Surrogate-model predictions

{"formula": "HfZrO4", "sg": "Pc", "case": "complex of W replacing a Hf atom and a Cu interstitial, an ordered alloy", "xc": "estimated HSE06", "neutral binding energy [eV]": 0.98}
{"formula": "rutile GeO2", "case": "interstitial H immediately neighbouring an extra N atom between lattice sites", "xc": "ML-HSE06", "pair binding energy for a Fermi level at the conduction band's bottom [eV]": 1.9}